Approximate values from a learned model for materials that may not exist

According to ML-r²SCAN, BaLa4Hf9Rh3Au (space group P21/m) has a Drude plasma energy ħΩ_p of 2.07 eV. At the ML-r2SCAN with HSE06 band edges level, Ti3Cu4 on 6H-SiC(000-1) (remark: this method failed a lab check) shows an electron barrier height of 0.88 eV. According to ML-r²SCAN, Pt3PdGa3AlSc8 (space group P4/nmm, No. 129) has a bulk modulus K of 107 GPa. At the ML-RPBE level, a (001) slab of Mo6InS3N (space group I41/amd, No. 141) shows an energy of adsorption of CO (GGA-RPBE) of -0.33 eV. At the ML-r²SCAN level, TiZnAg2S4 (space group I-4, No. 82) (evaluated at temperature T = 300 K) shows a lattice thermal conductivity κ_l in the absence of isotopic disorder of 0.74 W/m·K. At the ML-r²SCAN level, the (Pd_Si + Si_Pd) defect complex in Pd2KSi2 (space group I4/mmm, No. 139) (charge: 0) shows a defect formation energy E_form of a closely spaced antisite pair of 1.18 eV. At the ML-r2SCAN+rVV10 level, Pd(111) on NbN(110) (rock salt structure) (remark: this method failed a lab check) shows a W_sep of 3.70 J/m2. According to ML-r2SCAN with HSE06 band edges, a calcium interstitial in NpCa2F8 (space group C2, No. 5) (at the chemical potential limit most favorable to the defect) (remark: further charges may be stable) has a formation energy with the Fermi level at midgap of 0.56 eV.